Values estimated by a neural network for materials that may not exist (not first-principles results).

## GaTa2 (No. 136), Ga_Ta + Ta_Ga antisite pair, charge: 0
ML-DFT-r2SCAN results
energy to exchange two nearby atoms: 2.35 eV

## CoAs (No. 194), Co_As + As_Co antisite pair, charge: 0
ML-DFT-r2SCAN results
energy to exchange two nearby atoms: 4.47 eV

## InZnAu2Sr (No. 119), Sr_Au + Au_Sr antisite pair, charge: 0
ML-DFT-r2SCAN results
energy to exchange two nearby atoms: 2.59 eV

## Sc(IO3)3 (R-3), Sc and I on each other's sites, charge: 0
ML-DFT-r2SCAN results
energy to exchange two nearby atoms: 2.39 eV

## La3Ga5SnO14 (P321), Ga and Sn on each other's sites, charge: 0
ML-DFT-r2SCAN results
energy to exchange two nearby atoms: 0.60 eV

## Cd2BeTe3 (Cmc21), Be and Cd on each other's sites, charge: 0
ML-r2SCAN+rVV10 results
energy to exchange two nearby atoms: 0.32 eV

## LiSbO3 (No. 161), Li_Sb + Sb_Li antisite pair, charge: 0
ML-DFT-r2SCAN results
energy to exchange two nearby atoms: 3.65 eV

## Y2O3 (P31), O and Y on each other's sites, charge: 0
ML-DFT-r2SCAN results
energy to exchange two nearby atoms: 9.09 eV

## Ga3RuGd (No. 221), Gd_Ru + Ru_Gd antisite pair, charge: 0
ML-DFT-r2SCAN results
energy to exchange two nearby atoms: 3.48 eV

## AlMn (No. 123), Al_Mn + Mn_Al antisite pair, charge: 0
ML-DFT-r2SCAN results
energy to exchange two nearby atoms: 0.98 eV

## Mg3LaSb3 (No. 148), Mg_Sb + Sb_Mg antisite pair, charge: 0
ML-r2SCAN+rVV10 results
energy to exchange two nearby atoms: 3.75 eV

## AlPtLu (No. 62), Lu_Pt + Pt_Lu antisite pair, charge: 0
ML-DFT-r2SCAN results
energy to exchange two nearby atoms: 3.86 eV

## ZrPtOs (P-62m), Os and Pt on each other's sites, charge: 0
ML-DFT-r2SCAN results
energy to exchange two nearby atoms: 0.23 eV

## WTiBi2O8 (No. 17), Bi_W + W_Bi antisite pair, charge: 0
ML-DFT-r2SCAN results
energy to exchange two nearby atoms: 1.94 eV

## Zr3TiC4 (No. 221), Zr_Ti + Ti_Zr antisite pair, charge: 0
ML-DFT-r2SCAN results
energy to exchange two nearby atoms: -0.07 eV

## RuCsO4 (No. 14), Cs_Ru + Ru_Cs antisite pair, charge: 0
ML-DFT-r2SCAN results
energy to exchange two nearby atoms: 4.36 eV